Estimated by a model fitted to DFT

Task: estimate the ML-estimated r²SCAN+rVV10 result for an orthorhombic V2C(010)/monoclinic YNbO4(22-1) junction (remark: this method failed a lab check: work of separation).
Answer: work of separation 2.54 J/m²

Q: What does ML-estimated r²SCAN+rVV10 give for a cubic TmMg(100)/orthorhombic HfSi(210) junction?
A: The work of separation is 2.65 J/m².